These calculated values have been blurred a little, so none is exact

We ran approximate HSE06 hybrid DFT on migration of the Br interstitial in polar orthorhombic HfO2 (singly negative) (remark: In r2SCAN a form with the displaced host atom further from the guest, or the host further rearranged, lies up to 0.3 eV below the lowest compact form) and found that its [0 0 1] migration barrier is 1.09 eV.